According to ML-r²SCAN+rVV10, the Mg₂B₁₇ (21-31) surface in #166 has a surface energy per unit area of 2.66 J/m².
According to ML-r2SCAN, Rh₂Hf₇B₁₁ in #47 has a modulus of elasticity in shear of 189 GPa.
At the ML-r2SCAN level, the (0001) surface of Zn2Re2S5 in R-3 shows a surface energy per unit area of 0.21 J/m².
According to an ML model of a learned potential, amorphous Sb59Al37Ta4 oxide has a mass density of 4.23 g/cm³.
At the ML-r²SCAN with HSE06 band edges level, a Se antisite on the Sr site in Sr₄GeSe₂ in #122 (remark: further charges may be stable) shows a trap level E_t − E_v (-/0) of 0.72 eV.
At the ML-HSE06 level, Ga₃SbAs₂ in #9 shows an estimated energy band gap of 1.12 eV.
At the ML-r²SCAN, averaged at 300 K, over all directions level, Mg₃Ca₃S₂O₁₂ in #230 shows a direction-averaged hole mass of 6.7 m_0.
At the ML-r2SCAN level, Sn₅RhCo₃ in #164 shows a bulk modulus K of 116 GPa.
According to ML-r²SCAN with HSE06 band edges, a Sr antisite on the Mg site in Mg₂SrN₂ in #164 (remark: further charges may be stable) has a trap level E_t − E_v (0/+) of 0.35 eV.
According to ML-HSE06+SOC, the GaAsSb (31.25% Sb)/AlGaAs (37.5% Al) heterojunction, (001) orientation, at the in-plane lattice constant of Si₀.₅Ge₀.₅ (remark: this method failed a lab check) has a ΔE_v (GaAs₀.₆₈₇₅Sb₀.₃₁₂₅ relative to Al₀.₃₇₅Ga₀.₆₂₅As) of 0.70 eV.
At the ML-r2SCAN level, GaTi₂B in #194 shows a modulus of elasticity in shear of 92 GPa.
At the ML-r²SCAN with HSE06's shift level, Te₀.₇₇Ge₀.₂₃ glass (remark: a learned potential made the glass; this method failed a lab check) shows an estimated Tauc gap of 0.59 eV.
According to ML-r²SCAN with HSE06 band edges, a Zr₂Si contact on AlP(001) (remark: this method failed a lab check) has a Schottky barrier Φ_n of 0.50 eV.
At the ML-HSE06 with spin-orbit coupling where it matters, over all directions level, AlInSe₂ in #160 (carriers: electrons) shows an average electron effective mass of 0.35 m_0.
At the ML-r2SCAN level, amorphous SiO2/HfO2 with an oxide layer of 75% Ce and 25% Tc (remark: a learned potential made the glass; this method failed a lab check; the HfO2 is largely crystalline) shows a threshold voltage shift of -0.452 V.
According to ML-r²SCAN+rVV10, averaged at 300 K, Tl3In(SeO4)4F4 in P-1 has a direction-averaged hole mass of 6.3 m_0.